crystal; symmetry; method; plasma frequency ω_p [eV]
NaSn2As2; R-3m; ML-r2SCAN; 2.70